Surrogate-model predictions

Im-3m V(100) on I41/amd Zr9S2(001) | surrogate r2SCAN+rVV10 | work of separation 3.74 J/m²